SnCdAg₂Te₃Se (Cm), point defect V_Cd, in the growth environment that most promotes this defect by ML-r2SCAN+rVV10 with HSE06 band edges (remark: further charges may be stable) -> E_form (E_F at midgap) 1.01 eV
La₂Cs₄As₄Se₉S₉ (Cc) by ML-r2SCAN -> ε_∞ (r2SCAN) 4.91
HfGa₃/diamond(111) interface by ML-r2SCAN with HSE06 band edges (remark: this method failed a lab check) -> barrier height Φ_Bn 4.09 eV
PbSiC₂ (I4̄2d) by ML-r2SCAN -> ε_∞ (r2SCAN) 9.8
P21/m V2O5(001) on Fm-3m SrPo(100) by ML-r2SCAN+rVV10 with HSE06 band edges -> VBO (V₂O₅ − SrPo) -2.73 eV
RbAsO2 (R-3m), (10-14) surface by ML-r2SCAN -> E_vac − E_VBM 4.64 eV
SnNa₅As₃ (P2₁/c), point defect Se_As by ML-r2SCAN with HSE06 band edges (remark: further charges may be stable) -> (0/-) charge transition level above the VBM 1.06 eV
SnAlGaMgN₄ (I4̄) by ML-r2SCAN -> hole effective mass m_p* 1.44 m0
amorphous Te-Se-Ge-Si (28 at.% Se, 18 at.% Ge and 16 at.% Si, balance Te) by ML-r2SCAN (remark: a learned potential made the glass) -> ε(0) 12.3
Bi(0001)/lithiophosphate-structured Li₃PO₄(010) by ML-r2SCAN+rVV10 (remark: this method failed a lab check) -> W_sep 0.24 J/m^2
P63/mmc Co(0001) on R-3m Pt2Te3(0001) by ML-r2SCAN+rVV10 (remark: this method failed a lab check) -> W_sep 1.54 J/m^2
cubic Au(110) contact to tetragonal Cu₂HgGeS₄(110) by ML-r2SCAN+rVV10 with HSE06 band edges (remark: this method failed a lab check) -> barrier height Φ_Bn 0.40 eV
Cs3SF7 (R-3c) by ML-r2SCAN+U -> hole effective mass m_p* 21.2 m0
amorphous Co-Al (47 at.% Al, balance Co, density 2.315 g/cm³) by ML-r2SCAN+rVV10 (remark: a learned potential made the glass) -> Young's modulus 171 GPa
Sc₂Zr₂SbC₃ (P6₃/mmc) by ML-r2SCAN, quasi-harmonic to first order -> mean linear thermal expansion coefficient at 300 K from r2SCAN 7.5 10⁻⁶/K
NbN(100)–1L PtTe₂ interface by ML-r2SCAN+rVV10 -> unrelaxed separation energy per unit area 1.33 J/m^2
Ga₂SiS₅ (P1) by ML-r2SCAN+rVV10 -> G 23.7 GPa
La₁₃Tm₃O₂₄ (P1) by ML-HSE06 (remark: 4f levels left out) -> estimated energy band gap 5.05 eV
SmCeN₂ (R3̄m) by ML-r2SCAN+rVV10 -> G 94 GPa
Ga₀.₆₂₅In₀.₃₇₅As/Ga₀.₄₃₇₅In₀.₅₆₂₅P, pseudomorphic on GaAs(001) by ML-HSE06+SOC (remark: this method failed a lab check) -> VBO (In₀.₃₇₅Ga₀.₆₂₅As − In₀.₅₆₂₅Ga₀.₄₃₇₅P) 0.60 eV
Ni₄Co₂SmGe₅ (C2/m) by ML-r2SCAN -> intrinsic resistivity at 300 K 39.1 μΩ-cm
AlTlO₂ (R32) by ML-r2SCAN -> bulk modulus B_0 80 GPa
Ti₃ScN₃ (Pm3̄m) by ML-r2SCAN -> formation enthalpy -1.67 eV per atom
Nb₃TiC₄ (R3̄m), (011̄8) surface plane by an ML model of the study of adsorption in HSE06 (starting from r2SCAN's structures) -> E_ads(H) from HSE06 -0.01 eV
FeNa₂KO₃ (Pnma), (100) surface plane by ML-r2SCAN+U -> surface energy γ 0.77 J/m^2
a-Nb₀.₉Al₀.₁O₂.₄ on a 1L MoS₂ substrate by ML-r2SCAN with hybrid band edges (remark: a learned potential made the glass; this method failed a lab check) -> electron tunneling barrier 0.43 eV
Al₇Pd₂₄As (Pm3̄m) by ML-r2SCAN -> G 51 GPa
Zn₄SrBaO₆ (Cmc2₁), temperature: 300 by ML-r2SCAN -> isotopically pure average lattice thermal conductivity at 300 K (r2SCAN, BTE) 2.56 W/m·K
strontium zirconium oxide (R3̄m), (213̄7) surface plane by ML-r2SCAN -> surface energy γ 1.09 J/m^2
SrScAlTe4 (I-4) by ML-r2SCAN+rVV10 -> G 10.0 GPa
CaP₇ (P2₁/c), (100) surface plane by ML-r2SCAN -> E_vac − E_VBM 4.08 eV
hexagonal CdS(0001)A on top of cubic Si(111) by ML-r2SCAN+rVV10 with HSE06 band edges -> VBO (CdS − Si) -1.17 eV